Output of a DFT surrogate for real and hypothetical materials.

| crystal | symmetry | theory | remark | result |
|---|---|---|---|---|
| Pb₂PrTaO₆ | Fm-3m | ML-r²SCAN | - | me* 0.3 mₑ |
| PdTe(0001) (P6₃/mmc) deposited on Be₂C(111) (Fm-3m), coincidence cell 2 | - | ML-r2SCAN+rVV10 | this method failed a lab check | interfacial work of separation 0.9 J/m2 |
| AgFeO2 | Pna21 | ML-r²SCAN | - | static dielectric constant ε0 12 |
| KMg4(BO3)3 | P2/c | ML-r²SCAN | - | hole effective mass 6 mₑ |